Estimated by a model fitted to DFT

Calculations on Fm-3m SrCl2(111) on F-43m CuI(110) with surrogate r2SCAN+rVV10 yield a work per unit area to separate the interface into two free surfaces of 0.23 J/m2. With surrogate r2SCAN+rVV10, we obtain for Chevrel-phase Mo3Te4(10-11)/orthorhombic Mo2C(010) a work per unit area to separate the interface into two free surfaces of 2.28 J/m2. With surrogate r2SCAN+rVV10, we obtain for Fm-3m Cu(111) on Cmcm La3TaO7(110) (remark: this method failed a lab check: work of separation) a work per unit area to separate the interface into two free surfaces of 1.05 J/m2. With surrogate r2SCAN+rVV10, we obtain for rutile-type IrO2(101)/monoclinic TaSb2(10-1) a work per unit area to separate the interface into two free surfaces of 2.36 J/m2. With surrogate r2SCAN+rVV10, we obtain for I4/mmm TiGa3(101) on P-3m1 SnS2(0001) (remark: this method failed a lab check: work of separation) a work per unit area to separate the interface into two free surfaces of 1.7 J/m2. With surrogate r2SCAN+rVV10, we obtain for pyrite-type PdAs2(111)/cubic PbSe(111) (remark: this method failed a lab check: work of separation) a work per unit area to separate the interface into two free surfaces of 0.94 J/m2. Calculations on cubic SrTiO3(110)/cubic GaN(110) with surrogate r2SCAN+rVV10 yield a work per unit area to separate the interface into two free surfaces of 1.67 J/m2. With surrogate r2SCAN+rVV10, we obtain for orthorhombic Ti3B4(001)/rhombohedral RbLaS2(10-14) (remark: this method failed a lab check: work of separation) a work per unit area to separate the interface into two free surfaces of 0.93 J/m2.